(100)-oriented Cs₈SnSb₄ surface [No. 227] by ML-r2SCAN+rVV10 -> specific surface energy 0.25 J/m^2
NaLi₃SiO₄ [No. 1] by ML-r2SCAN meta-GGA -> estimated band gap 5.42 eV